README: all listed values are machine-learned estimates of what the stated method would give and should not be cited as calculations or measurements. Some random noise has been added.

The energy of segregation (dopant at the optimal interface site minus dopant in the semiconductor) obtained with ML-estimated r2SCAN for interstitial Pd sitting between the Sr film and the Ge(001) surface (remark: an idealized interface) is about -2.6 eV.
Estimated incremental binding energy (separate cluster and interstitial minus the combined complex, all neutral) for an interstitial Ta atom attached to a cluster of two N substituted next to a vacancy in germanium (ML-estimated HSE06): 5.41 eV.
Evaluating the binding energy (neutral pair relative to its separate neutral parts, positive if bound) for the nearest-neighbour pair of the F-on-Ge substitution and substitutional Ga on the Si site in SiGe (F-43m) with ML-estimated HSE06 gives 1.6 eV.
The ML-estimated r2SCAN number for the segregation energy (final minus initial energy as the dopant leaves the semiconductor interior for the best interface site) of the NbPt2/SiGe(110) heterointerface hosting the Au interstitial (remark: an idealized interface) is -2.94 eV.
Checked the ML-estimated HSE06 neutral-pair binding energy (positive when the pair is more stable than its separate neutral parts) for Ti at a site normally held by Ge in the first coordination shell of the O interstitial in Ge (Fd-3m) and got 1.3 eV.
ML-estimated r2SCAN+rVV10 predicts the work of separation (relaxed, with the impurity staying on whichever surface gives the lower energy) for the Pt(111)/TiSi-ended Ti5Si3(0001) (Mn5Si3 structure) stack with 12.5 atoms/nm² of F between the layers (remark: this method has passed no lab check, and failed one on pairs that react) to be 0.45 J/m².
For reference, the ML-estimated r2SCAN bulk-to-interface transfer energy (dopant energy at the best interface site minus that in the semiconductor) for one Ag atom in an interstitial position located at the Ge(111)/PtGe2 (CaCl2 type) boundary (remark: an idealized interface) is -1.7 eV.
Density functional theory with ML-estimated r2SCAN+rVV10 puts the impurity-modified work of separation for the Nb(110)/Ti-ended Ti2AlN(0001) (211 MAX structure) interface after the addition of Al at an areal density of 6.5 nm^-2 (remark: this method has passed no lab check, and failed one on pairs that react) at about 3.1 J/m².
